Approximate values: calculated results with some random noise added.

Q: What is the approximate r2SCAN+rVV10 with HSE06 band edges conduction offset (film less substrate) for B(10-11) (R-3m) covered by CaBr2(110) (Pnnm)? A: 1.0 eV.
Using approximate r2SCAN (VASP, on a learned potential's structure, cutoff ev: 450, grain ang: 14, mesh ang: 32, relaxed ang: 10, semicore: True), we find that the segregation energy per defect for the O-segregated Σ13(134) molybdenum grain boundary (interstitial position 1) is -2.3 eV.
If approximate r2SCAN is used for a N_{i}-S_{O} pair in monoclinic HfO2 (remark: S_O–N_i(+3) can rearrange into a lower defect; S_O–N_i(+1) can rearrange into a lower defect; S_O–N_i can rearrange into a lower defect; a level of S_O–N_i may be missing), the resulting transition level above valence band (+3/+1) is about 1.08 eV.
Modelling vacancy-mediated molybdenum diffusion on the platinum sublattice in Pt with approximate r2SCAN, one finds that the vacancy formation energy is about 1.14 eV.
When MoSe2 on PtSe2 (remark: this method failed a lab check: barrier for holes) is treated with approximate r2SCAN+rVV10 with HSE06 band edges, the hole barrier from the lower sheet into the upper is about -0.07 eV.
For a system consisting of BaTe3(001) (P-42_1m) covered by GaP(100) (F-43m), the approximate r2SCAN+rVV10 with HSE06 band edges conduction offset (film less substrate) is about 0.97 eV.
Method: approximate r2SCAN; property: metastable transition level above valence band (-1/-2); structure: a W_{Hf} center in polar orthorhombic HfO2 (Pca2_1, no. 29); value: 4.5 eV.
Method: approximate HSE06; property: transition level above valence band (-1/-2); structure: a Nb_{W}-N_{S} pair in 2H-WS2; value: 1.31 eV.
The free energy of segregation to grain boundaries obtained with approximate r2SCAN for F in Pt at 600 K is about -0.39 eV.
Approximate PBE0 | a Ti_{Hf}-Si_{Hf} pair in HfSiO4 (I4_1/amd, no. 141) (remark: Si_Hf–Ti_Hf(-4) may not be converged) | binding energy (positive if they attract) (Si_Hf(-2) + Ti_Hf(-2) → Si_Hf–Ti_Hf(-4)) | about -1.00 eV
For the partition energy (inside Si0.5Ge0.5 less inside Si) for interstitial Li at the Si0.5Ge0.5/Si(110) interface (sheet concentration of 1.19×10¹⁴ atoms/cm²) (remark: the alloy is an ordered stand-in), the approximate r2SCAN value is -0.11 eV.
In the case of monolayer CF stacked on monolayer Bi2Se3, the electron barrier from the lower sheet into the upper from approximate r2SCAN+rVV10 with HSE06 band edges is 1.04 eV.
Result for ZnxCd1−xSe (x = 0.5625)/CdSe, strained to MgS0.0625Se0.9375 (001), approximate HSE06 + spin-orbit coupling level, hole barrier from the first layer into the second: about -0.2 eV.
What does approximate r2SCAN give for the transition level above valence band (0/-2) of a Zn_{In}-Mg_{In} pair in InP? 0.2 eV.
